Surrogate-model predictions

{"compound": "Fm-3m TbTe(100) on Fm-3m Li2Se(110)", "method": "ML-r2SCAN+rVV10", "remark": "this method failed a lab check: work of separation", "work of separation [J/m²]": 0.34}
{"compound": "SrZn2P2(0001) with a FeSn(10-10) overlayer", "method": "ML-r2SCAN+rVV10", "remark": "this method failed a lab check: work of separation", "work of separation [J/m²]": 1.12}
{"compound": "SrTe(100) with a NbAu2(10-10) overlayer", "method": "ML-r2SCAN+rVV10", "remark": "this method failed a lab check: work of separation", "work of separation [J/m²]": 1.71}
{"compound": "Zn(0001)/VB(101) (CrB type)", "method": "ML-r2SCAN+rVV10", "remark": "this method has passed no lab check, and failed one on pairs that react", "work of separation [J/m²]": 2.81}